compound, symmetry, theory, Abbe no.
W8Cd3CaK8O32, "P2_1/c, No. 14", ML-r2SCAN shifted to the HSE06 gap, 38.2
YCsGeS4, "P2_1/m, No. 11", ML-r2SCAN+rVV10 shifted to the HSE06 gap, 18.4
Bi2LaO4I, "P4/mmm, No. 123", ML-r2SCAN shifted to the HSE06 gap, 12.2
NaBaCuH4, P21/m, ML-r2SCAN shifted to the HSE06 gap, 12.0
AlRbCs2F6, "C2/c, No. 15", ML-r2SCAN shifted to the HSE06 gap, 103
K2TeBr4, "I4/mmm, No. 139", ML-r2SCAN+rVV10 shifted to the HSE06 gap, 10.0
AcBiNa2F8, "Pmmm, No. 47", ML-r2SCAN shifted to the HSE06 gap, 53.0
Zr2NaSbCl9F8, "Immm, No. 71", ML-r2SCAN+rVV10 shifted to the HSE06 gap, 12.0